Predictions of a model fitted to DFT for possibly hypothetical materials (not simulated directly).

ML-r2SCAN predicts that IrNi4In5 (P4/mmm) has an E_f of -0.12 eV/atom.
ML-HSE06 gives the (0001) surface of CsInHfF6 (P312) (from the bulk band edges) an ionisation energy of 6.01 eV.
ML-r2SCAN gives YAu4Sn6 (I-42m) an E_f of -0.21 eV/atom.
ML-r2SCAN gives RuTaO5 (R3) a G of 79 GPa.
ML-r2SCAN+rVV10 gives amorphous Ge36Te40Se24 (at.%) (remark: a learned potential made the glass) a material density of 5.02 g cm⁻³.
ML-r2SCAN+rVV10 with HSE06 band edges predicts that P63/mmc Zr2InN(0001) on P63/mmc Li3P(10-10), fit 2 (remark: this method failed a lab check) has an electron injection barrier of -0.30 eV.
ML-r2SCAN+U predicts that LaLuV2O6 (P2_1) (remark: without LO-TO splitting) has a maximum zone-center phonon frequency (no LO-TO splitting) of 686 cm-1.
an ML model of the study of a defect (r2SCAN, against HSE06's band edges, with one trapped carrier's self-interaction removed) gives a La-on-Sr substitution (La_Sr) in Sr2Sc2O5 (C2/m) (remark: further charges may be stable) a mid-gap defect formation energy in the most favourable chemical-potential limit of -1.30 eV.